Machine-learning estimates, not calculations

alpha-Al2O3 (R-3c), Zr on Al's site next to interstitial F by surrogate HSE06 → reaction energy gain for Zr_Al(0) + F_i(-1) → Zr_Al–F_i(-1) 0.75 eV
polar orthorhombic HfO2, nearest-neighbor pair of Si in place of one Hf atom and a Ni atom occupying a Hf site by surrogate HSE06 → energy gain upon Ni_Hf(-2) + Si_Hf(-1) → Ni_Hf–Si_Hf(-3) 0.44 eV
4H-SiC, phosphorus at a carbon site next to substitutional antimony on the silicon sublattice by ML-predicted HSE06 → binding energy (attraction positive) for P_C(+1) + Sb_Si(+1) + 2 e⁻ → P_C–Sb_Si(0) 0.18 eV